Crystal & Symmetry & Method & Electron-phonon resistivity at 300 K [μΩ cm] \\
\hline
ZnIn$_{6}$SbO$_{12}$ & R-3 & ML-r2SCAN & 24.6 \\
Sc$_{2}$SbTe & P6$_{3}$/mmc & ML-r2SCAN & 30.9 \\
W19MoSi4 & Pmmm & ML-r2SCAN & 19.6 \\
Co2Sn & P-62m & ML-PBEsol & 38.8 \\
Hf$_{6}$NiP$_{2}$ & P-62m & ML-PBEsol+SOC & 51 \\
Li$_{9}$Pd & P4/m & ML-r2SCAN & 11.8 \\
MgNiAs & F-43m & ML-PBEsol+SOC & 13.8 \\
CaHg & P-1 & ML-PBEsol & 26.6 \\
SrLa2Zn12Ga6 & R3m & ML-r2SCAN & 34.4 \\
Er$_{2}$IrAl & Fm-3m & ML-PBEsol & 26.7 \\
La$_{8}$Y$_{4}$Ta$_{2}$Nb$_{2}$N$_{17}$ & C2/m & ML-r2SCAN & 74 \\
Pt3Se2 & R32 & ML-r2SCAN & 18.1 \\
YC & Im-3m & ML-PBEsol & 43.9 \\
BHf$_{4}$N$_{3}$ & P6$_{3}$/mmc & ML-r2SCAN & 37.0 \\
HfPdGa2 & P4/nmm & ML-r2SCAN & 23.8 \\
Y$_{7}$Sc$_{4}$Te$_{2}$Se$_{8}$ & Pbca & ML-r2SCAN & 100 \\
Li$_{2}$Bi$_{3}$PPd$_{21}$Ru$_{5}$ & Pbam & ML-r2SCAN & 54 \\
Tb$_{5}$SiB$_{3}$H$_{6}$ & P3m1 & ML-r2SCAN & 43.4 \\
Ti$_{2}$Nb$_{2}$Cu$_{2}$WC$_{2}$N & R-3m & ML-r2SCAN & 62 \\
CrRu$_{3}$C & Pm-3m & ML-r2SCAN & 26.3 \\
Al$_{2}$OW & P2$_{1}$2$_{1}$2$_{1}$ & ML-r2SCAN & 47 \\
LaCu4As3 & P4/mmm & ML-r2SCAN & 36.6 \\
Ca$_{2}$MgRuO$_{6}$ & P2$_{1}$/c & ML-r2SCAN & 115 \\
Fe$_{3}$Cu$_{2}$Ni$_{4}$Ru$_{3}$Pt$_{6}$ & P4/mmm & ML-PBEsol & 16.9 \\
ordered UAl$_{0.5}$Ga$_{0.5}$Pt & P4/mmm & ML-PBEsol & 85 \\
TaMg2 & P6222 & ML-r2SCAN & 31.6 \\
TaV$_{12}$Fe$_{2}$Ru$_{15}$ & P4/mmm & ML-r2SCAN & 50 \\
La$_{2}$IrZn$_{5}$ & Cmcm & ML-PBEsol+SOC & 90 \\
AlAgHgPd$_{8}$Pt & R-3m & ML-r2SCAN & 16.9 \\
Mg$_{2}$Sc$_{15}$ZnP$_{3}$ & Fmmm & ML-r2SCAN & 121 \\
MgCoGa$_{2}$ & Cmcm & ML-r2SCAN & 19.9 \\
Ti$_{2}$ReTl & P4/nmm & ML-r2SCAN & 38.2 \\